Properties predicted by machine learning (not first-principles results):

When TiNi6In (P4/mmm) is calculated with ML-r²SCAN, the AU is 0.88.